Q: What does ML-DFT-r2SCAN give for a-Si0.78Y0.12Ta0.1O1.211N0.519 (remark: a learned potential made the glass)?
A: The formation energy is -2.37 eV/atom.

Q: What does ML-r2SCAN+rVV10 give for CoPdSe3 (cobalt palladium selenide) (No. 12)?
A: The bulk modulus is 56 GPa.

Q: What does ML-DFT-r2SCAN give for amorphous 50MgO–46SiO2–4TiO2 (mol%) (remark: a learned potential made the glass)?
A: The formation energy is -2.94 eV/atom.

Task: estimate the ML-r2SCAN+rVV10 with HSE06 band edges result for a Pt3Sn (111) coating on gallium oxide (010) (β-gallia type).
Answer: electron barrier 1.61 eV

Q: What does ML-DFT-r2SCAN give for RhPt3Ga (Cmcm)?
A: The plasma frequency is 3.78 eV.

Q: What does ML-DFT-HSE06 give for substitutional P on the O site in CaMg2C3O9 (No. 9) (remark: further charges may be stable)?
A: The transition level above valence band (+1/0) is 2.88 eV.

Task: estimate the ML-DFT-r2SCAN result for the Ti-Cu-Ir-Pt compound Ti12Cu7Ir4Pt15 (No. 6).
Answer: phonon-limited resistivity at 300 K 41.0 μΩ cm

Q: What does ML-DFT-r2SCAN give for crystalline Ta3Ru on an a-Al2O3 substrate, with 4.5 interfacial O atoms per nm² (remark: a learned potential made the glass)?
A: The unrelaxed work of separation is 2.37 J/m².

Task: estimate the ML model of a dielectric-dependent hybrid + SOC result for the Sr0.5Ca0.5ZrO3/strontium stannate heterojunction on a (001) SrZrO3 substrate (remark: this method failed a lab check).
Answer: electron barrier from the first layer into the second -2.04 eV

Q: What does ML-r2SCAN+rVV10 give for orthorhombic potassium aurate (011)/PdPS3 (001) (C2/m) (remark: this method failed a lab check)?
A: The work of separation is 0.27 J/m².

Q: What does ML-DFT-r2SCAN give for Nb8Ti8TlSb7O48 (No. 1) (remark: without LO-TO splitting)?
A: The highest zone-center phonon is 917 cm⁻¹.

Task: estimate the ML-r2SCAN+rVV10 result for amorphous Se30W26La23Sn21 oxide (remark: a learned potential made the glass).
Answer: density 5.65 g/cm³

Task: estimate the ML-r2SCAN+rVV10 result for RuGeS4 (No. 12) (remark: without LO-TO splitting).
Answer: highest zone-center phonon 400 cm⁻¹

Task: estimate the ML-DFT-HSE06 result for the (111) face of HgCaSeF (No. 67) (from the bulk band edges).
Answer: ionization energy 5.21 eV

Q: What does ML-DFT-r2SCAN give for the (010) face of Hf2Ti3Co2SiPt5 (No. 7)?
A: The surface energy is 2.09 J/m².

Task: estimate the ML-r2SCAN+rVV10 result for a tantalum (110) coating on rock salt-structured calcium oxide (001) (remark: this method failed a lab check).
Answer: work of separation 1.20 J/m²